Estimated by a model fitted to DFT

| Crystal | Space group | System | Theory | Remark | Result |
|---|---|---|---|---|---|
| cubic Y₂O₃ | Ia-3, cubic | interstitial O complexed with a Nb substitutional on Y | surrogate DFT-HSE06 | shallow levels aren't counted | transition level ε(+2/0) measured from the VBM 1.44 eV |
| theta-Al₂O₃ | C2/m, monoclinic | Ti substitutional on Al complexed with a Sb substitutional on Al | ML-DFT-HSE06 | shallow levels aren't counted | transition level ε(−1/−2) measured from the VBM 6.5 eV |
| AlN | - | vanadium interstitial defect complexed with a Ni substitutional on Al | surrogate DFT-HSE06 | shallow levels aren't counted | transition level ε(−1/−2) measured from the VBM 5.13 eV |
| ZnO | - | Zn vacancy complexed with a Te substitutional on O | estimated DFT-HSE06 | shallow levels aren't counted | transition level ε(−1/−2) measured from the VBM 2.02 eV |
| tetragonal GeO₂ | - | N substitutional on O complexed with a Cl substitutional on O | ML-estimated DFT-HSE06 | shallow levels aren't counted | transition level ε(+1/0) measured from the VBM 1.68 eV |
| InP | - | C interstitial defect complexed with a Nb substitutional on In | estimated DFT-HSE06 | shallow levels aren't counted | transition level ε(+2/+1) measured from the VBM 0.41 eV |
| HfO2 | Pca21 | Li on Hf's site next to Te on O's site | ML-predicted DFT-HSE06 | shallow levels aren't counted | transition level ε(+1/−1) measured from the VBM 2.44 eV |
| 2H-WSe₂ | P6₃/mmc, hexagonal | Li interstitial defect complexed with a Sr substitutional on W | ML-predicted DFT-HSE06 | shallow levels aren't counted | transition level ε(0/−1) measured from the VBM 0.39 eV |
| zinc-blende SiGe | F-43m | I on Si's site next to Mn on Si's site, an ordered alloy | ML-DFT-HSE06 | shallow levels aren't counted | transition level ε(0/−1) measured from the VBM 1.07 eV |
| GaN | - | F interstitial defect complexed with a Sn substitutional on Ga | ML-estimated DFT-HSE06 | shallow levels aren't counted | transition level ε(+2/0) measured from the VBM 0.12 eV |
| β-Si₃N₄ | P6₃/m, hexagonal | B substitutional on Si complexed with an As substitutional on N | ML-predicted DFT-HSE06 | shallow levels aren't counted | transition level ε(+2/+1) measured from the VBM 0.35 eV |
| BN | F-43m | Mg on B's site next to interstitial Ni | estimated DFT-HSE06 | shallow levels aren't counted | transition level ε(+1/0) measured from the VBM 1.89 eV |
| low quartz (SiO₂) | - | Li interstitial defect complexed with a Li interstitial defect | ML-estimated DFT-HSE06 | shallow levels aren't counted | transition level ε(+2/0) measured from the VBM 4.97 eV |
| GaSb | - | Na substitutional on Ga complexed with a Ga-on-Sb antisite defect | estimated DFT-HSE06 | shallow levels aren't counted | transition level ε(−1/−2) measured from the VBM 0.32 eV |
| CaF2 | Fm-3m | Na on Ca's site next to S on F's site | ML-predicted DFT-HSE06 | shallow levels aren't counted | transition level ε(+4/+3) measured from the VBM 0.39 eV |
| GaP | - | Cu interstitial defect complexed with a F substitutional on P | ML-DFT-HSE06 | shallow levels aren't counted | transition level ε(+1/−1) measured from the VBM 1.49 eV |
| rutile TiO2 | P42/mnm | Sc on Ti's site next to Sr on Ti's site | ML-predicted DFT-HSE06 | shallow levels aren't counted | transition level ε(0/−1) measured from the VBM 0.46 eV |
| hexagonal La₂O₃ | - | interstitial O complexed with a Li interstitial defect | estimated DFT-HSE06 | shallow levels aren't counted | transition level ε(−1/−3) measured from the VBM 5.28 eV |
| α-BeO | - | C interstitial defect complexed with the O vacancy | estimated DFT-HSE06 | shallow levels aren't counted | transition level ε(+4/+2) measured from the VBM 1.52 eV |
| monoclinic HfZrO₄ | Pc, monoclinic | Zr vacancy complexed with a Be substitutional on Hf, ordered alloy phase | estimated DFT-HSE06 | shallow levels aren't counted | transition level ε(−4/−6) measured from the VBM 2.44 eV |
| beta-Ga2O3 | C2/m | I on O's site next to La on Ga's site | surrogate DFT-HSE06 | shallow levels aren't counted | transition level ε(+4/+3) measured from the VBM 0.33 eV |
| 4H-SiC | - | K interstitial defect complexed with a S substitutional on Si | estimated DFT-HSE06 | shallow levels aren't counted | transition level ε(+3/+2) measured from the VBM 1.14 eV |
| bixbyite Sc₂O₃ | - | Sc vacancy complexed with a B substitutional on Sc | surrogate DFT-HSE06 | shallow levels aren't counted | transition level ε(−1/−3) measured from the VBM 1.89 eV |
| GaAs | - | Li interstitial defect complexed with a P substitutional on Ga | surrogate DFT-HSE06 | shallow levels aren't counted | transition level ε(+1/−1) measured from the VBM 1.32 eV |
| diamond-cubic Ge | Fd-3m | O on Ge's site next to interstitial Fe | surrogate DFT-HSE06 | shallow levels aren't counted | transition level ε(+1/0) measured from the VBM 0.24 eV |
| monoclinic ZrO₂ | P2₁/c, monoclinic | W substitutional on Zr complexed with a K substitutional on Zr | ML-estimated DFT-HSE06 | shallow levels aren't counted | transition level ε(+1/−1) measured from the VBM 1.34 eV |
| rutile SnO₂ | - | Si substitutional on Sn complexed with a Mg substitutional on Sn | ML-estimated DFT-HSE06 | shallow levels aren't counted | transition level ε(+2/+1) measured from the VBM 0.08 eV |
| Si | - | Na interstitial defect complexed with a Co interstitial defect | estimated DFT-HSE06 | shallow levels aren't counted | transition level ε(+2/+1) measured from the VBM 0.71 eV |
| orthorhombic Si₂N₂O | Cmc2₁, orthorhombic | N vacancy complexed with a Ca substitutional on Si | ML-estimated DFT-HSE06 | shallow levels aren't counted | transition level ε(+1/0) measured from the VBM 1.53 eV |
| monoclinic InGaZnO₄ | P2/m, monoclinic | F interstitial defect complexed with a Be interstitial defect, ordered alloy phase | estimated DFT-HSE06 | shallow levels aren't counted | transition level ε(+2/+1) measured from the VBM 0.1 eV |
| CuAu-I ordered InGaAs₂ | P-4m2, tetragonal | Cl interstitial defect complexed with a Hf substitutional on Ga, ordered alloy phase | ML-predicted DFT-HSE06 | shallow levels aren't counted | transition level ε(+2/0) measured from the VBM 0.14 eV |
| cubic C | Fd-3m, cubic | O interstitial defect complexed with substitutional S | ML-estimated DFT-HSE06 | shallow levels aren't counted | transition level ε(0/−1) measured from the VBM 4.59 eV |